Compound; Symmetry; Method; Result
Ge₀.₂₅Si₀.₇₅/Ge₀.₁₂₅Si₀.₈₇₅ heterojunction, strained to In₀.₁₇Ga₀.₈₃As (110); -; ML-HSE06 with spin–orbit coupling; predicted second layer's gap 0.70 eV
Al₃Nb₂Sc₁₀C₇; R3; ML-r²SCAN; least unscreened plasma energy over polarisations 0.89 eV